A fitted model's guesses for real and hypothetical materials

Within ML-r²SCAN+rVV10, glassy HfAlOxNy (Hf:Al = 97:3, O:N = 95:5) (remark: a learned potential made the glass) is found to have a mean coordination of the cations of 6.34.
Within ML-r²SCAN, tetragonal GaCoGe [P4/nmm] is found to have an elastic constant (C33) of 261 GPa.
Within ML-r²SCAN, monoclinic Ag4Sr3Ni [C2/m] is found to have a states at Fermi level of 0.485 per eV per atom.
Within ML-r²SCAN+U, orthorhombic AlCrCu2Sr2O7 [Ima2] is found to have a distance to the next conduction band of its spin of 0.01 eV.